Task: estimate the ML-DFT-r2SCAN result for Ni17Sr7O24 (Pmm2).
Answer: energy of the next same-spin conduction band above the lowest conduction band 0.12 eV

Q: What does ML-r2SCAN+U give for calcium scandium cobalt oxide (CaSc₂CoO₆) (#1)?
A: The energy of the next same-spin conduction band above the lowest conduction band is 0.16 eV.

Q: What does ML-r2SCAN+rVV10 give for C₁₀H₂₂Cl₂CuSi₂ (#5)?
A: The energy of the next same-spin conduction band above the lowest conduction band is 2.10 eV.

Q: What does ML-r2SCAN+U give for Sr₆ZnNiMo₂O₁₄ (#42)?
A: The energy of the next same-spin conduction band above the lowest conduction band is 0.13 eV.

Q: What does ML-r2SCAN+U give for Mn3V2Fe6Bi5O24 (P21/c)?
A: The energy of the next same-spin conduction band above the lowest conduction band is 0.00 eV.

Q: What does ML-r2SCAN+U give for MgNi2Cd3Sb(PO4)6 (P1)?
A: The energy of the next same-spin conduction band above the lowest conduction band is 2.01 eV.

Q: What does ML-DFT-r2SCAN give for lithium strontium iridium oxide (LiSr₃IrO₆) (#167)?
A: The energy of the next same-spin conduction band above the lowest conduction band is 0.00 eV.

Task: estimate the ML-DFT-r2SCAN result for sodium gadolinium yttrium oxide (Na₂GdYO₄) (#164).
Answer: energy of the next same-spin conduction band above the lowest conduction band 0.04 eV

Q: What does ML-r2SCAN+U give for Ni₂Hf(P₂O₇)₂ (#15)?
A: The energy of the next same-spin conduction band above the lowest conduction band is 0.01 eV.

Q: What does ML-r2SCAN+U give for MgNi3O4 (I4/mmm)?
A: The energy of the next same-spin conduction band above the lowest conduction band is 0.09 eV.

Q: What does ML-r2SCAN+rVV10 give for UOBr (#166)?
A: The energy of the next same-spin conduction band above the lowest conduction band is 0.10 eV.

Q: What does ML-DFT-r2SCAN give for ThRuH5 (Pnma)?
A: The energy of the next same-spin conduction band above the lowest conduction band is 0.04 eV.

Q: What does ML-r2SCAN+U give for manganese platinum oxide (Mn₂PtO₆) (#150)?
A: The energy of the next same-spin conduction band above the lowest conduction band is 0.04 eV.

Q: What does ML-r2SCAN+rVV10 give for cesium copper fluoride (CsCuF₃) (#12)?
A: The energy of the next same-spin conduction band above the lowest conduction band is 0.02 eV.

Task: estimate the ML-DFT-r2SCAN result for Na2ScUSi15GeS38 (P1).
Answer: energy of the next same-spin conduction band above the lowest conduction band 0.06 eV

Q: What does ML-r2SCAN+U give for Ca2MnO3 (I4/mmm)?
A: The energy of the next same-spin conduction band above the lowest conduction band is 0.37 eV.